Calculated results with some random noise added

baddeleyite-type HfO2, Ba_Hf-H_i complex by approximate DFT-HSE06 (remark: the host may rearrange around Ba_Hf–H_i(+1)) => (1+/1-) level relative to the valence band maximum 1.39 eV
wurtzite GaN in P6_3mc, no. 186, Ge_Ga-S_N complex by approximate DFT-HSE06 (remark: at or just beyond a band edge in HSE06) => (2+/0) level relative to the valence band maximum 3.06 eV
θ-Al2O3 in C2/m, no. 12, Ni_i migration, q = 0 by approximate DFT-r2SCAN => migration energy along [0 1 0] 0.37 eV
ordered Hf0.5Zr0.5O2 in Pc, no. 7, N_O-W_Hf complex, long-range-ordered alloy by approximate DFT-HSE06 (remark: a level of N_O–W_Hf may be missing) => (1-/3-) level's depth below the conduction band minimum 0.64 eV